crystal, space group, case, functional, remark, result
tetragonal Cs6GaBi3Sb2P3, "P4/mmm, #123", -, ML-r²SCAN+rVV10, -, estimated band gap 0.00 eV
"InAs0.125P0.875/InAs0.25P0.75 interface, pseudomorphic on InP(110)", -, -, ML-HSE06 with spin–orbit coupling, this method failed a lab check, hole barrier from the first layer into the second -0.09 eV
film of TiAl(101) on Mo5Si3(101), -, -, ML-r²SCAN+rVV10, this method failed a lab check, work of separation 4.01 J/m²
monoclinic LiDyO2, "P2_1/c, #14", dysprosium antisite on the lithium site, ML-HSE06 hybrid DFT, further charges may be stable; 4f levels left out, transition level above valence band (+1/0) 4.97 eV
orthorhombic Zr2Sn4GeO14, "Pnma, #62", (100) facet, ML-r2SCAN meta-GGA, -, ionization energy 7.57 eV
rhombohedral Ti13Ir8V3O3, "R-3m, #166", -, ML-r2SCAN meta-GGA, -, bulk modulus 225 GPa
triclinic LiLaGdSbO6, "P-1, #2", -, ML-r2SCAN meta-GGA, -, bulk modulus 121 GPa
cubic Ba3Ir4Pb13, "Pm-3n, #223", (211) facet, ML-r2SCAN meta-GGA, -, surface energy 0.62 J/m2
cubic ScMgIrZn, "F-43m, #216", -, ML-r2SCAN meta-GGA, -, estimated band gap 0.00 eV
tetragonal Cs3Mg4CdCu3S8, "P42_12, #90", -, ML-r²SCAN+rVV10, -, mean linear thermal expansion at 300 K 17.1 ppm/K
a-Ti0.41Lu0.06Se0.53, -, -, ML-r²SCAN+rVV10, a learned potential made the glass, formation energy -1.16 eV/atom
monolayer PtSe2 on Ni(100), -, -, ML-r²SCAN+rVV10 with HSE06 band edges, this method failed a lab check, electron barrier 1.11 eV